Machine-learning estimates for materials that may not exist (not simulated directly).

When the junction between AgNb0.25Ta0.75O3 and Ag0.5K0.5TaO3, (001) orientation, at the in-plane lattice constant of PbTiO3 is calculated with an ML model of a dielectric-dependent hybrid with spin–orbit coupling (remark: this method failed a lab check), the valence band offset E_v(AgTa0.75Nb0.25O3) − E_v(K0.5Ag0.5TaO3) is 0.4 eV.
When SrKLaBiO6 (Pc) is calculated with ML-DFT (r2SCAN), the r2SCAN-calculated ε_inf is 4.8.
We ran ML-DFT (r2SCAN) on AlMo2N5 (P-1, #2) and found that its bulk modulus B is 208 GPa.
We ran ML-DFT (r2SCAN) on ordered Ba0.25Sr0.5Ca0.25PtO3 (P21/c, #14) and found that its static dielectric constant is 14.
When ScGa(BO3)2 (R-3, #148) is calculated with ML-DFT (r2SCAN), the r2SCAN-calculated ε_inf is 3.6.
We ran ML-DFT (r2SCAN) on Ni2Ti3O8 (C2/m, #12) (remark: without LO-TO splitting) and found that its ω_max(Γ) is 713 cm⁻¹.
When a vacant H site in Fr3PtH5 (P4/mbm, #127) is calculated with ML-r2SCAN+rVV10 with HSE06 band edges (remark: further charges may be stable), the (-/0) thermodynamic transition level above the valence band edge is 3.1 eV.
When Cd(0001) on Al2O3(01−12) (corundum structure) is calculated with ML-r2SCAN+rVV10 with HSE06 band edges, the n-type barrier height is 3.7 eV.
We ran ML-r2SCAN+rVV10 on PH4Ca(SO4)Tl (P21/c, #14) and found that its hole effective mass m_h* is 4 m0.
We ran ML-DFT (r2SCAN) on a-SiO2/a-HfO2 (oxide layer: 75% U + 25% W) (remark: a learned potential made the glass; this method failed a lab check; the HfO2 is largely crystalline) and found that its shift in threshold voltage is -0.26 V.
When a-SiO2/a-HfO2 (oxide layer: 50% V + 50% Te) is calculated with ML-DFT (r2SCAN) (remark: a learned potential made the glass; this method failed a lab check; the HfO2 is largely crystalline), the shift in threshold voltage is -0.64 V.
When Rb2Cd3Br8 (C2/m) is calculated with ML-r2SCAN+rVV10, the effective mass of electrons is 0.4 m0.
When In0.875Ga0.125As/AlAs0.625Sb0.375 on InP(001) is calculated with ML-HSE06 with spin–orbit coupling (remark: this method failed a lab check), the conduction band offset E_c(AlAs0.625Sb0.375) − E_c(In0.875Ga0.125As) is 1.0 eV.
We ran ML-r2SCAN, quasi-harmonic to first order on RhSi (Pnma) and found that its mean linear thermal expansion coefficient at 300 K from r2SCAN is 9 ppm/°C.
When a film of LaPb3(100) on NaCl(100) is calculated with ML-r2SCAN+rVV10 with HSE06 band edges (remark: this method failed a lab check), the n-type barrier height is 1.3 eV.
We ran ML-r2SCAN+rVV10 on the Sr5Ir4As4I2F4(3 0 1) surface (I4/mmm, #139) and found that its vacuum work function is 3.4 eV.
We ran ML-DFT (r2SCAN) on a dilute Al solute in W (Im-3m) and found that its ΔH_sol (elemental solute reference) is 0.0 eV.
We ran ML-DFT (r2SCAN) on the Li12Mg3Si2Ge(1 0 1) surface (Fmm2, #42) and found that its γ_surf is 0.7 J/m².
When a film of cubic TaN(100) on HfGeO4(112) is calculated with ML-r2SCAN+rVV10 with HSE06 band edges (remark: this method failed a lab check), the n-type barrier height is 2.0 eV.
We ran ML-DFT (r2SCAN) on a neutral vacant O site in B6O3N4 (P-62m, #189) (O-rich) and found that its ΔE_f is 6.7 eV.
We ran ML-DFT (r2SCAN) on Y3AlCr3MoC2 (P-3m1, #164) and found that its formation energy per atom is -0.2 eV/atom.
When the (01-12) surface of Cs2Zr2Si2Te7Se3 (R-3) (from the bulk band edges) is calculated with ML-r2SCAN+rVV10, the ionization potential (IP) is 4.8 eV.
We ran ML-r2SCAN+rVV10 on I41md NbAs(001) on Amm2 BaTiO3(100) (remark: this method failed a lab check) and found that its work of interfacial separation is 2.7 J/m².
We ran ML-DFT (r2SCAN) on a neutral Zr vacancy in GeZrO4 (Cmmm) (Zr-rich) and found that its ΔE_f is 15.7 eV.
We ran ML-r2SCAN+rVV10 on the Mg–Se antisite pair in Mg7Te2SeS4 (P1, #1) (charge: 0) and found that its total energy change on exchanging the positions of two nearby atoms is 6.5 eV.
We ran ML-DFT (r2SCAN) on Am3AlO (Cmcm, #63) and found that its shear modulus G is 33 GPa.
When a neutral vacant Cl site in C16H18ClN3O2 (P-1, #2) (Cl-rich) is calculated with ML-DFT (r2SCAN), the ΔE_f is 2.5 eV.
We ran an ML model of the study of a defect (r2SCAN, against HSE06's band edges) on interstitial Li in Cu4Si4As4SeS3 (R3m) (remark: further charges may be stable) and found that its E_f(defect) at E_F = (E_V + E_C)/2 for the most favorable chemical potentials is 1.1 eV.
We ran ML-r2SCAN+rVV10 on silver-tin-antimony-selenium glass (19 at.% Ag, 17 at.% Sn, 8 at.% Sb and 56 at.% Se) (remark: a learned potential made the glass) and found that its density (d) is 5.9 g/cm^3.
When Sc at infinite dilution in Cr (chromium metal) (Im-3m, #229) is calculated with ML-DFT (r2SCAN), the ΔH_sol (elemental solute reference) is 1.5 eV.
We ran ML-DFT (r2SCAN) on MgCu2 on CdS(0001) and found that its interface energy is -0.5 J/m².
When Sr3CdTi4O12 (Im-3m, #229) is calculated with ML-hybrid DFT (HSE06) (remark: without LO-TO splitting), the ω_max(Γ) is 812 cm⁻¹.